Ti<sub>28</sub>N<sub>33</sub> in Fmmm was studied in ML-r2SCAN (remark: without LO-TO splitting), where its highest phonon wavenumber at q = 0 (without LO–TO splitting) equals 751 cm^-1.
The Y<sub>Ca</sub> defect in Ca<sub>4</sub>LaO(BO<sub>3</sub>)<sub>3</sub> in Cm (in the growth limit that most favours this defect) was studied in ML-r2SCAN with HSE06 band edges (remark: further charges may be stable), where its midgap formation energy equals -0.67 eV.
TiO<sub>2</sub> (10-10) in P6<sub>3</sub>mc was studied in ML-r2SCAN, where its ΔE_OH* (r2SCAN) equals 1.58 eV.
Within ML-r2SCAN, HfPt on amorphous Al2O3 (remark: a learned potential made the glass) is found to have a rigid work of separation of 3.02 J m⁻².
Co on Mg's site in MgZn3O4 in Cm was studied in ML-HSE06 (remark: further charges may be stable), where its E(0/1+) - E<sub>VBM</sub> equals 1.20 eV.
Within ML-r2SCAN+rVV10 with HSE06 band edges, hexagonal Ti (0001)/tetragonal RuIn<sub>3</sub> (101) (remark: this method failed a lab check) is found to have an electron injection barrier of 0.25 eV.
Within ML-r2SCAN with HSE06 band edges, Ta<sub>5</sub>Si<sub>3</sub>/In<sub>2</sub>AsP (001) (remark: this method failed a lab check) is found to have an electron injection barrier of 0.00 eV.
Within ML-r2SCAN, YIn<sub>12</sub>Ag<sub>8</sub>Bi<sub>3</sub> in P-4m2 is found to have a G of 15.4 GPa.
KGe3Sb3 in Pmn21 was studied in ML-r2SCAN+rVV10, where its bulk modulus K equals 23.7 GPa.
AcMoS<sub>3</sub> in Pma2 was studied in ML-r2SCAN+rVV10, where its heat of formation equals -1.68 eV per atom.
Within ML-r2SCAN+rVV10, Na<sub>3</sub>ZnH<sub>5</sub> in I4/mcm is found to have a bulk modulus K of 26.6 GPa.
The (10-11) surface of Dy4Mn9Cu3 in P6/mmm was studied in an ML model of the study of adsorption in HSE06+D4 (starting from r2SCAN's structures), where its energy of adsorption of hydrogen from D4-corrected HSE06 equals -1.00 eV.
Within ML-r2SCAN, Ca<sub>2</sub>RhCu (10-1) in P2<sub>1</sub>/m is found to have a WF of 2.62 eV.
the cubic Ge (111)/antiperovskite K<sub>3</sub>AuO (110) interface was studied in ML-r2SCAN+rVV10 with HSE06 band edges, where its valence-band offset (Ge minus K<sub>3</sub>AuO) equals 0.59 eV.
Rb3Y2(AsO4)3 in Ia-3d was studied in ML-r2SCAN, where its predicted band gap E<sub>g</sub> equals 4.17 eV.
Within ML-r2SCAN, Os4Al4Ge3 in P-4c2 is found to have a conduction-band effective mass of 1.19 m_0.